Values estimated by a neural network (not first-principles results).

With ML-r2SCAN with HSE06 band edges, we obtain for beryllium at the boron position in CaC(BO₃)₂ [R3̄] (under the most favorable growth conditions for the defect) (remark: further charges may be stable) a formation energy with the Fermi level at midgap of 0.4 eV.
With ML-r2SCAN+rVV10 with HSE06 band edges, we obtain for the interface between Pt (001) and YAlO₃ (001) a barrier height ΦBn of 4.2 eV.
Calculations on Bi₁₆Sn₁₅MoO₅₆ [P1̄] with ML-HSE yield a predicted bandgap energy of 1.9 eV.
Calculations on a Ga₀.₇₅In₀.₂₅As/GaP₀.₃₇₅As₀.₆₂₅ heterostructure grown on AlAs₀.₆₂₅P₀.₃₇₅(110) with ML-HSE06 with spin–orbit coupling (remark: this method failed a lab check) yield a conduction band step from In₀.₂₅Ga₀.₇₅As to GaAs₀.₆₂₅P₀.₃₇₅ of 0.4 eV.
Calculations on Bi₂CaSnO₆ [P2₁/c] with ML-r²SCAN yield an electron effective mass of 1.0 m0.
Calculations on a Ca₀.₅Pb₀.₅Hf₀.₅Ti₀.₅O₃/Ba₀.₅Pb₀.₅Sn₀.₂₅Ti₀.₇₅O₃ heterostructure grown on KTa₀.₅Nb₀.₅O₃(001) with an ML model of a dielectric-dependent hybrid with spin–orbit coupling (remark: this method failed a lab check) yield a valence band step from Ba₀.₅Pb₀.₅Sn₀.₂₅Ti₀.₇₅O₃ to Ca₀.₅Pb₀.₅Hf₀.₅Ti₀.₅O₃ of 0.5 eV.
With ML-r²SCAN, we obtain for the K_Si + Si_K antisite pair in K₂CdSiTe₂Se₂ [Fmm2] (charge: 0) a close anti-site pair energy of 3.5 eV.
Calculations on titanium at the lanthanum position in Na₃LaO₃ [R3̄c] with ML-HSE (remark: further charges may be stable) yield a charge-state transition level (+/0) referenced to the VBM of 3.4 eV.
Calculations on amorphous Ni₇₈B₂₂ (at.%) with ML-r²SCAN (remark: a learned potential made the glass; the modulus is about 15% above a fully relaxed glass's) yield an elastic modulus of 134 GPa.
Calculations on Ba₃Co₂Si₄O₁₄ [C2/m] with ML-r2SCAN+U yield a K0 of 83 GPa.
Calculations on La₃Zr₂MnGa₁₅ [R3m] with ML-r²SCAN yield a K0 of 82 GPa.
Calculations on Fr₂KNiF₆ [I4/mmm] with ML-r2SCAN+U yield a formation energy from the elements of -2.6 eV atom⁻¹.
With ML-r2SCAN+rVV10, we obtain for Eu₃MgBr₄Cl₄ [I4/mmm] an electron effective mass of 0.5 m0.
Calculations on LaGa2Si2C [P4/mmm] with ML-r²SCAN yield a room-temperature resistivity of 30 uOhm cm.
Calculations on SrYMnGaO₆ [I4̄2m] with ML-HSE yield a predicted bandgap energy of 2.8 eV.
Calculations on Nb and Sb on each other's sites in Mn4SbNb [P-1] (charge: 0) with ML-r²SCAN yield a close anti-site pair energy of 1.0 eV.
With an ML model of a dielectric-dependent hybrid with spin–orbit coupling, we obtain for a CaSnO₃/CaTiO₃ heterostructure grown on SrTiO₃(001) (remark: this method failed a lab check) a conduction band step from CaSnO₃ to CaTiO₃ of -0.5 eV.
Calculations on Rh3LiB2 [Pm] with ML-r²SCAN yield an unscreened plasma frequency of 4.9 eV.
Calculations on RaTi(BO₃)₂ [R3̄m] with ML-HSE yield a predicted bandgap energy of 3.7 eV.
Calculations on La₃Ni₈Pd [R3̄m] with ML-r²SCAN yield a K0 of 122 GPa.
With ML-r2SCAN+rVV10 with HSE06 band edges, we obtain for the Fm3̄m RbI (100)/I4₁/amd YPO₄ (100) interface a valence band step from YPO₄ to RbI of 1.9 eV.
Calculations on Dy on Mg's site in Mg3MoO6 [Pc] with ML-r2SCAN with HSE06 band edges (remark: further charges may be stable; 4f levels left out) yield a charge-state transition level (+/0) referenced to the VBM of 3.0 eV.
Calculations on RaMn₂O(PO₄)₂ [C2] with ML-r2SCAN+U yield an electron effective mass of 5 m0.
With ML-r²SCAN, we obtain for amorphous (SiO₂)₀.₇₄₂(La₂O₃)₀.₂₂₆(Sc₂O₃)₀.₀₃₁ (remark: a learned potential made the glass) an energy of formation per atom of -3.3 eV atom⁻¹.
Calculations on Na2Zr4Ti18Al2S33 [P-3m1] with ML-r²SCAN yield a room-temperature resistivity of 170 uOhm cm.
With ML-r²SCAN, we obtain for Ca₂In₆Pd₅Pt₄ [F222] a K0 of 114 GPa.
With ML-r²SCAN, we obtain for the Al_Tl + Tl_Al antisite pair in Ag₃Tl₂AlTe₆ [I4̄] (charge: 0) a close anti-site pair energy of 0.0 eV.
With ML-r²SCAN, we obtain for Th₂Al₂N₃(031) surface [Pnnm] a surface energy σ of 1.4 J/m^2.
Calculations on nitrogen at the oxygen position in KNbOI₄ [C2] with ML-HSE (remark: further charges may be stable) yield a charge-state transition level (0/-) referenced to the VBM of 0.5 eV.
With ML-r²SCAN, we obtain for YMnCoSi2 [P3] a formation energy from the elements of -0.7 eV atom⁻¹.
With ML-HSE06 with spin–orbit coupling, we obtain for an In₀.₂₅Ga₀.₇₅As₀.₈₁₂₅P₀.₁₈₇₅/In₀.₃₁₂₅Al₀.₆₈₇₅As₀.₃₇₅P₀.₆₂₅ heterostructure grown on In₀.₅₆₂₅Ga₀.₄₃₇₅As₀.₃₁₂₅P₀.₆₈₇₅(001) (remark: this method failed a lab check) a valence band step from In₀.₃₁₂₅Al₀.₆₈₇₅As₀.₃₇₅P₀.₆₂₅ to In₀.₂₅Ga₀.₇₅As₀.₈₁₂₅P₀.₁₈₇₅ of 0.5 eV.
With ML-r2SCAN+rVV10, we obtain for amorphous Ga37Mo26In19Ge18 oxide (remark: a learned potential made the glass) a ΔE_form of -2.0 eV atom⁻¹.